A fitted model's guesses for known or invented materials:

Task: estimate the ML-r2SCAN shifted to the HSE06 gap result for NaScGe2S6 (C2/c).
Answer: absorption threshold for vertical transitions at α = 10 μm⁻¹ 3.38 eV